Surrogate-model predictions for known or invented materials:

We ran ML-r2SCAN+rVV10 on glassy Si-Mg-O (cation ratio Si:Mg = 71:29) (remark: a learned potential made the glass) and found that its formation energy per atom is -3.0 eV atom⁻¹.
We ran ML-r2SCAN+rVV10 on a-In-Sb (35 at.% Sb, balance In) (remark: a learned potential made the glass) and found that its formation energy per atom is 0.0 eV atom⁻¹.
We ran ML-r2SCAN+rVV10 on amorphous Ge25Se51Ta24 (remark: a learned potential made the glass) and found that its formation energy per atom is -0.5 eV atom⁻¹.
When amorphous Co69Ca31 oxide is calculated with ML-r2SCAN+rVV10 (remark: a learned potential made the glass), the formation energy per atom is -2.0 eV atom⁻¹.
We ran ML-r2SCAN+rVV10 on amorphous Ti66Zr25Ca9 oxide (remark: a learned potential made the glass) and found that its formation energy per atom is -3.4 eV atom⁻¹.
When glassy Se-Ga-Te (27 at.% Ga and 12 at.% Te, balance Se) is calculated with ML-r2SCAN+rVV10 (remark: a learned potential made the glass), the formation energy per atom is -0.4 eV atom⁻¹.
We ran ML-r2SCAN+rVV10 on amorphous B60N34C6 at 2.961 g/cm³ (remark: a learned potential made the glass) and found that its formation energy per atom is -0.5 eV atom⁻¹.
When amorphous Al44La37Y19 oxide is calculated with ML-r2SCAN+rVV10 (remark: a learned potential made the glass), the formation energy per atom is -3.6 eV atom⁻¹.
When a-C-Zr-Bi (33 at.% Zr and 28 at.% Bi, balance C, 2.543 g/cm3) is calculated with ML-r2SCAN+rVV10 (remark: a learned potential made the glass), the formation energy per atom is -0.2 eV atom⁻¹.
When amorphous B55Ge45 oxide is calculated with ML-r2SCAN+rVV10 (remark: a learned potential made the glass), the formation energy per atom is -2.1 eV atom⁻¹.
We ran ML-r2SCAN+rVV10 on glassy Si0.149C0.851:H (26 at.% H, 2.574 g/cm3) (remark: a learned potential made the glass) and found that its formation energy per atom is 0.3 eV atom⁻¹.
When amorphous Ge8S11Te81 is calculated with ML-r2SCAN+rVV10 (remark: a learned potential made the glass), the formation energy per atom is 0.1 eV atom⁻¹.
We ran ML-r2SCAN+rVV10 on glassy Ta-Zr-Ti-O (cation ratio Ta:Zr:Ti = 39:31:30) (remark: a learned potential made the glass) and found that its formation energy per atom is -3.3 eV atom⁻¹.
We ran ML-r2SCAN+rVV10 on glassy Ti-Nb-Ge-O (cation ratio Ti:Nb:Ge = 66:17:17) (remark: a learned potential made the glass) and found that its formation energy per atom is -2.9 eV atom⁻¹.
We ran ML-r2SCAN+rVV10 on amorphous Zr94Ta6 oxide (remark: a learned potential made the glass) and found that its formation energy per atom is -3.6 eV atom⁻¹.
When glassy Si32.1Sn7.5O22.3N38 is calculated with ML-r2SCAN+rVV10 (remark: a learned potential made the glass), the formation energy per atom is -1.5 eV atom⁻¹.